These calculated values have been blurred a little, so none is exact

approximate HSE run on wurtzite gallium mononitride in P6_3mc, pair made of zinc on the gallium site and tin on the gallium site (ZnGa–SnGa) finished: binding energy (positive if bound) for n-type limit, E_F = E_c = 0.81 eV
approximate HSE run on monoclinic HfO2 in P21/c, Ba on Hf's site next to Sc on Hf's site (remark: the host may rearrange around Ba_Hf–Sc_Hf(0); the host may rearrange around Ba_Hf(0)) finished: binding energy (positive if bound) for neutral pair from neutral constituents = 0.94 eV